Neural-network predictions for real and hypothetical materials:

When Bi migration by the vacancy mechanism in Bi2Te3 (space group R-3m) (charge: 3, path: the easiest) is calculated with ML-HSE06 on a learned potential's paths, the Em is 1.38 eV.
When Al migration by the interstitial mechanism in Ga3AlP4 (space group P-43m) (charge: 3, path: the easiest) is calculated with ML-r2SCAN+rVV10 on a learned potential's paths, the Em is 1.26 eV.
When interstitial Co (Coᵢ) diffusion in Heusler Co₂HfAl (path: the easiest) is calculated with ML-r2SCAN on a learned potential's paths, the Em is 0.34 eV.
We ran ML-r2SCAN on a learned potential's paths on O vacancy migration in orthorhombic BaSb₂O₆ (space group Pbam) (ion charge: -2, path: the easiest) and found that its Em is 0.76 eV.